Approximate values from a learned model for known or invented materials.

We ran ML-r²SCAN on Hf2V4Zn3N3 (P-6m2, No. 187) and found that its predicted E_g^SOC is 0.00 eV.
We ran ML-r²SCAN+U on Co3Tl4O6F6 (R3, No. 146) and found that its electron mass m* in the basal (ab) plane is 0.34 mₑ.